Surrogate-model predictions

crystal	case	method	remark	transition level above valence band (0/-1) [eV]
4H-SiC	Sc_Si substitutional defect as a nearest neighbour of Cd occupying one Si site	ML-HSE06	shallow levels aren't counted	0.57